body-centered cubic palladium, dilute-limit Ni incorporation by ML-r²SCAN → solution enthalpy referenced to the pure solute element 0.0 eV
AsSbSe in No. 29, at 300 kelvin by ML-r²SCAN → isotopically pure lattice thermal conductivity 2.1 W/mK
RbNa₂UBr₆ in No. 146 by ML-r²SCAN+U → ΔEf -1.8 eV/atom
Mg₂Si₂As₃P in No. 5, substitutional oxygen impurity at the phosphorus site by ML-r²SCAN with HSE06 band edges (remark: further charges may be stable) → (0/−1) CTL above the VBM 1.2 eV
Li2AlB5O10 in P21/c by ML-r²SCAN → mh 11 mₑ
Mg₄ZnTa₃N₈ in No. 166, (11-20) facet by ML-r²SCAN → γ_surf 1.4 J m-2
ML WSSe (Se side down)/Al (111) by ML-r²SCAN+rVV10 → unrelaxed work of adhesion 0.4 J m-2
amorphous Hf₀.₄₉Al₀.₂₈Ta₀.₂₃OxNy (N/(N+O) = 0.11) by ML-r²SCAN+rVV10 (remark: a learned potential made the glass) → modulus of elasticity 146 GPa
LaY6Sc2BN10 in Cmc21 by ML-r²SCAN → ΔEf -1.8 eV/atom
NaAsS₂ in No. 69 by ML-r²SCAN → conduction-band effective mass 0.4 mₑ
amorphous P₂Si₂O₉–GaN interface by ML-r²SCAN with hybrid band edges (remark: a learned potential made the glass; this method failed a lab check) → conduction band discontinuity (P₂Si₂O₉ relative to GaN) 4.4 eV
(XeF2)(BrF5) in I4/m, (001) surface by ML-r²SCAN+rVV10 → γ_surf 0.1 J m-2
amorphous Si95Ca5 oxide by ML-r²SCAN (remark: a learned potential made the glass) → total dielectric constant (electronic + ionic) 4.3
Sc₂Pd₃Ag₃ in No. 194, (10-10) facet by ML-r²SCAN → electron work function 4.1 eV
SrPt₂Bi₂ in No. 129 by ML-r²SCAN+rVV10 → shear modulus G 15 GPa
Nb₃Pt in contact with Si (110), with Zn segregated at the interface by ML-r²SCAN with HSE06 band edges (remark: this method failed a lab check) → n-type barrier height 0.5 eV
ML ZrS₂/VSe₂ by ML-r²SCAN+rVV10 with HSE06 band edges (remark: this method failed a lab check) → n-type barrier height 0.3 eV
TiAl (101) deposited on BaO-terminated cubic perovskite-type BaZrO₃ (001) by ML-r²SCAN+rVV10 with HSE06 band edges → n-type barrier height 0.7 eV
KBeP in Pnma by ML-r²SCAN → ΔEf -0.6 eV/atom
LiBr (100) [Fm-3m] grown on Ba₄As₂O (001) [I4/mmm] by ML-r²SCAN+rVV10 with HSE06 band edges → valence band discontinuity ΔEv (positive if higher in LiBr) -2.9 eV
amorphous ZnO-SiO₂-SrO (28 mol% SiO₂ and 21 mol% SrO, balance ZnO) by an ML model of a learned potential → ρ_mass 3.7 g/cc
Ca₂HfSiO₆ in No. 14 by ML-HSE → ΔEf -3.2 eV/atom
MgZn₂O₃ in No. 44, substitutional copper impurity at the zinc site, under the most favorable growth conditions for the defect by ML-r²SCAN with HSE06 band edges (remark: further charges may be stable) → energy of defect formation with the Fermi level at the gap centre 0.9 eV
BaTm₂S₄ in No. 62 by ML-r²SCAN+rVV10 (remark: without LO-TO splitting) → highest optical phonon frequency at Γ 336 cm⁻¹
Ca2MgAlAu12 in Cmmm, (313) surface by ML-r²SCAN → electron work function 4.3 eV
ML phosphorene/Ti (10-11) by ML-r²SCAN+rVV10 with HSE06 band edges (remark: this method failed a lab check) → n-type barrier height 0.9 eV
CoBO3 in P21/m by ML-HSE → estimated electronic band gap 3.5 eV
Mo₃N in No. 44, (010) facet by an ML model of the study of adsorption in HSE06+D4 (starting from r²SCAN's structures) → H adsorption energy (HSE06+D4) -1.1 eV
amorphous B₉Fe₈₆Ti₅ by ML-r²SCAN (remark: a learned potential made the glass) → mass density ρm 7.4 g/cc
MnP2 in Pcca by ML-r²SCAN+rVV10 → shear modulus G 126 GPa
Pt(111) on SiO2(110) (rutile structure) by ML-r²SCAN+rVV10 (remark: this method failed a lab check) → W_sep 0.9 J m-2
Ba₇In₂Se₆F₈ in No. 12, fluorine vacancy hopping, ion charge: -1, path: the easiest by ML-HSE06 on a learned potential's paths → barrier height for migration 0.8 eV